Surrogate-model predictions

Calculations on P21/m TaSe3(10-2) on P21/m Nb2Se3(10-1) with ML-r²SCAN+rVV10 yield a work per unit area to separate the interface into two free surfaces of 0.4 J/m2.
Calculations on P42/mnm MoO2(001) on Fm-3m Rh(100) with ML-r²SCAN+rVV10 yield a work per unit area to separate the interface into two free surfaces of 2.5 J/m2.
With ML-r²SCAN+rVV10, we obtain for tetragonal TiAlN2(001) [rock salt (100)] deposited on orthorhombic CaH2(001) (remark: this method failed a lab check: work of separation) a work per unit area to separate the interface into two free surfaces of 1.3 J/m2.
Calculations on cubic ThRh3(110) deposited on trigonal Zr5Te6(10-11) with ML-r²SCAN+rVV10 yield a work per unit area to separate the interface into two free surfaces of 2.8 J/m2.
Calculations on orthorhombic SrSnO3(001) deposited on orthorhombic BaTiO3(010) with ML-r²SCAN+rVV10 yield a work per unit area to separate the interface into two free surfaces of 2.9 J/m2.
Calculations on rhombohedral SrUO4(01-12) deposited on rhombohedral NaYS2(0001) with ML-r²SCAN+rVV10 yield a work per unit area to separate the interface into two free surfaces of 0.7 J/m2.
With ML-r²SCAN+rVV10, we obtain for Ti(0001) on KCl(001) (rock salt structure) (remark: this method failed a lab check: a work of adhesion's change between two substrates) a reversible work per unit area to separate the interface into two free surfaces of 0.5 J/m2.
Calculations on Pm-3m VRh3(100) on Pnma MoO3(100) with ML-r²SCAN+rVV10 (remark: this method failed a lab check: work of separation) yield a work per unit area to separate the interface into two free surfaces of 2.3 J/m2.
With ML-r²SCAN+rVV10, we obtain for P63/mmc Hf(10-10) on Fd-3m YRh2(110) a work per unit area to separate the interface into two free surfaces of 4.5 J/m2.
Calculations on Im-3m Fe(100) on Pm-3m CoGa(111) with ML-r²SCAN+rVV10 yield a work per unit area to separate the interface into two free surfaces of 3.9 J/m2.
Calculations on P63/mmc BaAgSb(10-10) on R-3c LaAlO3(10-11) with ML-r²SCAN+rVV10 yield a work per unit area to separate the interface into two free surfaces of 0.7 J/m2.
With ML-r²SCAN+rVV10, we obtain for hexagonal ScB2(10-11) deposited on rhombohedral KLaTe2(01-12) (remark: this method failed a lab check: work of separation) a work per unit area to separate the interface into two free surfaces of 0.9 J/m2.
Calculations on hexagonal TaB2(10-11) deposited on hexagonal ZrNi3(0001) with ML-r²SCAN+rVV10 yield a work per unit area to separate the interface into two free surfaces of 3.8 J/m2.
With ML-r²SCAN+rVV10, we obtain for cubic Ca(111) deposited on trigonal SrMg2As2(0001) (remark: this method failed a lab check: work of separation) a work per unit area to separate the interface into two free surfaces of 0.8 J/m2.
Calculations on Immm Nb3B4(001) on P42/mnm TiO2(100) with ML-r²SCAN+rVV10 (remark: this method failed a lab check: work of separation) yield a work per unit area to separate the interface into two free surfaces of 2.2 J/m2.
With ML-r²SCAN+rVV10, we obtain for C2/m BaBiO3(111) on Fd-3m ZnRh2O4(110) a work per unit area to separate the interface into two free surfaces of 2.4 J/m2.
With ML-r²SCAN+rVV10, we obtain for cubic BaO(100) deposited on orthorhombic AlInN2(010) [wurtzite (10-10)] a work per unit area to separate the interface into two free surfaces of 1.1 J/m2.
Calculations on cubic Pt(111) deposited on hexagonal CuI(10-10) with ML-r²SCAN+rVV10 (remark: this method failed a lab check: work of separation) yield a work per unit area to separate the interface into two free surfaces of 1.5 J/m2.
With ML-r²SCAN+rVV10, we obtain for cubic LaN(100) deposited on cubic Si(100) a work per unit area to separate the interface into two free surfaces of 3.5 J/m2.
With ML-r²SCAN+rVV10, we obtain for cubic Mo(100) deposited on cubic TiRu(110) a work per unit area to separate the interface into two free surfaces of 4.8 J/m2.
Calculations on a film of Zr(0001) on HfSi(111) with ML-r²SCAN+rVV10 (remark: this method has passed no lab check, and failed one on pairs that react) yield a reversible work per unit area to separate the interface into two free surfaces of 3.6 J/m2.
Calculations on a film of Al(111) on Ni2B(101) with ML-r²SCAN+rVV10 (remark: this method has passed no lab check, and failed one on pairs that react) yield a reversible work per unit area to separate the interface into two free surfaces of 4.1 J/m2.
With ML-r²SCAN+rVV10, we obtain for P21/m Ir4Si5(100) on P63/mmc Ho(0001) a work per unit area to separate the interface into two free surfaces of 3.8 J/m2.
With ML-r²SCAN+rVV10, we obtain for cubic Ca(110) deposited on tetragonal Y2BiO2(101) a work per unit area to separate the interface into two free surfaces of 1.9 J/m2.
With ML-r²SCAN+rVV10, we obtain for cubic Nb3Sn(110) deposited on cubic Na(110) a work per unit area to separate the interface into two free surfaces of 1.2 J/m2.
With ML-r²SCAN+rVV10, we obtain for cubic SnF3(100) deposited on cubic TiNiSn(110) a work per unit area to separate the interface into two free surfaces of 0.9 J/m2.
Calculations on cubic YPt3(100) deposited on tetragonal ZnGa2Te4(100) with ML-r²SCAN+rVV10 (remark: this method failed a lab check: work of separation) yield a work per unit area to separate the interface into two free surfaces of 2.3 J/m2.
Calculations on cubic LaZn(111) deposited on cubic InTe(110) with ML-r²SCAN+rVV10 yield a work per unit area to separate the interface into two free surfaces of 2.1 J/m2.
Calculations on rhombohedral RbLaO2(10-14) deposited on hexagonal MoSe2(0001) with ML-r²SCAN+rVV10 yield a work per unit area to separate the interface into two free surfaces of 0.4 J/m2.
Calculations on hexagonal La(0001) deposited on orthorhombic Ag2GeS3(010) with ML-r²SCAN+rVV10 (remark: this method failed a lab check: work of separation) yield a work per unit area to separate the interface into two free surfaces of 2.7 J/m2.
With ML-r²SCAN+rVV10, we obtain for cubic SrHg(100) deposited on cubic ZnAl2O4(110) (remark: this method failed a lab check: work of separation) a work per unit area to separate the interface into two free surfaces of 1.5 J/m2.
Calculations on hexagonal Ti(10-11) deposited on monoclinic TaS3(10-2) with ML-r²SCAN+rVV10 yield a work per unit area to separate the interface into two free surfaces of 3.6 J/m2.